Crystal; Space group; Method; Remark; Result
PbBiNi2O6; R3, rhombohedral; ML-r²SCAN; -; estimated band gap 0.0 eV
Fe4In2GeSi2(001) surface; C2/m, monoclinic; ML-r²SCAN; -; carbon adsorption energy calculated with the r²SCAN functional 3.0 eV
amorphous indium tin phosphorus oxide (Sn/(In+Sn+P) = 0.21, P/(In+Sn+P) = 0.14); -; ML-r²SCAN; a learned potential made the glass; static dielectric constant 14
Hg0.6875Cd0.0625Mg0.25S0.6875Te0.3125/CdSSe (43.75% Se) heterojunction on a (001) InP substrate; -; ML-HSE06 + SOC; this method failed a lab check; VBO (first layer relative to the second layer) 0.7 eV
Li2SrMnTi2O8; P-3, trigonal; ML-HSE06; -; electronic part of the relative permittivity (εel) 4.2
a-SiO2/NdO_x/a-HfO2 (3.6×10¹⁴ Nd atoms/cm² in the interlayer); -; ML-r²SCAN; "a learned potential made the glass; this method failed a lab check; the HfO2 is largely crystalline"; Vth change -0.57 V
NbCo2 contact to AlAs(110); -; ML-r²SCAN with HSE06 band edges; this method failed a lab check; electron barrier height 0.8 eV
KTa0.5Nb0.5O3/SrHf0.25Sn0.75O3 heterojunction on a (001) AgNbO3 substrate; -; an ML model of a dielectric-dependent hybrid + SOC; this method failed a lab check; CBO (second layer relative to the first layer) 1.9 eV